A fitted model's guesses.

According to ML-r²SCAN, monoclinic bismuth orthoborate in P2/c, monoclinic has a highest phonon frequency of 1405 cm-1.
At the ML-r²SCAN level, hexagonal Ca₂Mg₃As₃Pt in P6/mmm, hexagonal shows a highest phonon frequency of 338 cm-1.
At the ML-r²SCAN+rVV10 level, cubic Li₃TaSe₄ in P4̄3m, cubic shows a highest phonon frequency of 399 cm-1.
At the ML-r²SCAN level, Mg3MoO6 in R-3 shows a highest phonon frequency of 821 cm-1.
At the ML-r²SCAN level, KScS2 in R-3m shows a highest phonon frequency of 361 cm-1.
According to ML-r²SCAN+U, Sc2MnTaO6 in P1 has a highest phonon frequency of 731 cm-1.
At the ML-r²SCAN+U level, triclinic YSiGeO₅ in P1̄, triclinic shows a highest phonon frequency of 1052 cm-1.
According to ML-r²SCAN+rVV10, Se2H5CdBr3O5S in P-1 has a highest phonon frequency of 3548 cm-1.
According to ML-r²SCAN, trigonal KAlPH in P3m1, trigonal has a highest phonon frequency of 1553 cm-1.
At the ML-r²SCAN+rVV10 level, cubic Na₂AlTlIn₂Se₆ in P2₁3, cubic shows a highest phonon frequency of 382 cm-1.
At the ML-r²SCAN level, orthorhombic YCoMg₂ in Cmcm, orthorhombic shows a highest phonon frequency of 295 cm-1.
At the ML-r²SCAN level, tetragonal SnOS in P4/nmm, tetragonal shows a highest phonon frequency of 620 cm-1.
According to ML-r²SCAN, tetragonal Li₃WO₄I in P4/nmm, tetragonal has a highest phonon frequency of 997 cm-1.
At the ML-r²SCAN level, SrCuSeF in P4/nmm shows a highest phonon frequency of 372 cm-1.
At the ML-r²SCAN level, cubic Zn₆CF₁₆ in I4̄3m, cubic shows a highest phonon frequency of 1111 cm-1.
At the ML-r²SCAN+U level, trigonal Sc₄Ti₃SnTeO₁₆ in P3̄1c, trigonal shows a highest phonon frequency of 786 cm-1.